Estimates, from a fitted model

For each compound: ML-estimated fundamental band gap [electron volts]; ML-estimated total thermal conductivity [W/(m K)]; ML-estimated Young's modulus [gigapascals]; ML-estimated polycrystalline bulk modulus [GPa]
YRuBiO4Cl = 1.26 2.3 100 78
Cu0.05Zn0.95O = 3.13 17 120 140
BiIr0.92Os0.08Se = 0.43 3.3 160 133
LaAgSe$_{0.7}$O$_{0.3}$S = 2.16 0.9 78 63
Cs2Ta2GeAu2S8 = 1.93 0.55 38 27.6
Sr4Sb3S8Cl = 1.97 0.77 49 38.2
Fdd2 Na2ZnGeSnS6 = 2.91 1.2 33 24.8
Tl$_{2}$Ag$_{2}$Ge$_{3}$Rh$_{2}$S$_{11}$ = 1.68 0.77 52 43.4
Pt$_{2}$ReDy$_{2}$CsO$_{11}$ = 1.56 2.2 120 103
Cs4AlTe3I19 = 1.49 0.32 13 9.9
Mg$_{0.08}$TeMn$_{0.92}$ = 1.74 1.9 48 38.0
Mg$_{2.82}$Sr$_{0.18}$AsN = 1.49 4.0 160 85
BaK$_{2}$P$_{2}$O$_{6}$ = 6.97 1.5 52 44.4
AlMnB$_{14}$ = 1.52 25 410 203
Ge$_{0.44}$Sn$_{0.56}$Bi$_{2}$Te$_{4}$ = 0.20 0.63 48 35.6
P2$_{1}$ Ba$_{2}$Sb$_{1.2}$As$_{0.8}$S$_{5}$ = 1.91 0.68 41 29.7
Sn$_{0.97}$In$_{0.03}$S = 1.09 1.3 47 33.1
Ba3Dy2P4Se16 = 2.18 0.73 37 29.3
HgKSbSe$_{3}$ = 1.70 0.46 27 20.3
C$_{9}$O$_{6}$S$_{2}$ = 4.11 3.4 8 5.6
FeScSe$_{3}$ = 0.65 2.2 65 47.9
P6$_{3}$mc Zn$_{0.94}$S$_{0.06}$O = 3.36 11 110 135
CaSe$_{0.3}$S$_{0.7}$ = 4.16 8 100 59
R$\bar{3}$m AgScN$_{2}$ = 1.39 11 180 146